Rough figures, taken from calculations and perturbed at random.

We consider C migration by the interstitial mechanism in NiSi (Pnma, orthorhombic), for which the approximate r2SCAN migration energy along [1 0 0] is about 1.1 eV.
The approximate r²SCAN+rVV10 with HSE06 band edges result for the valence band offset E_v(HfSe3) − E_v(BiOCl) of a BiOCl/HfSe3 heterobilayer (remark: this method failed a lab check: barrier for holes) is 2.64 eV.
If you need the change in band lineup (AlN minus GaN) for substitutional Mn on the Al or Ga site at the AlN/GaN(0001) heterointerface (2.85×10¹⁴ per cm²) (remark: a nearly equal site gives another shift), approximate r2SCAN gives about -0.16 eV.
For Al on Hf's site next to C on O's site in HfZrO4 (Pc, an ordered alloy) (remark: the host may rearrange around Al_Hf–C_O(+5); Al_Hf–C_O(+5) may not be converged; the host may rearrange around C_O(+6); C_O(+6) may not be converged), we find the approximate r2SCAN binding energy of the complex ((Al_Hf-C_O)^{+5} from Al_Hf^{-1} + C_O^{+6}, > 0 is attractive) to be about 2.95 eV.
The interfacial work of separation that approximate r²SCAN+rVV10 assigns to hexagonal WS2 (0001) with a tetragonal Ba4Sb2O (001) overlayer is about 0.67 J/m^2.
System: substitutional Sb on Ge or Si sites at the Ge/Si(111) interface (1.95×10¹⁴ per cm²); functional: approximate HSE06; interfacial segregation energy (Si bulk reference): about 0.1 eV.
What does approximate r2SCAN give for the vacancy formation energy (E_vf) of vacancy-assisted diffusion of substitutional Ge on W sites in W? about 3.9 eV.
For reference, the approximate r2SCAN binding energy of the complex ((Al_Ga-Mn_Ga)^{+1} from Al_Ga^{0} + Mn_Ga^{+1}, > 0 is attractive) for a pair made of Al incorporated on the Ga sublattice and Mn incorporated on the Ga sublattice in GaN is about 0.12 eV.
For the barrier to long-range migration in three dimensions of Au interstitial migration in garnet Y3Al5O12 (q = +1), approximate r2SCAN yields about 1.4 eV.
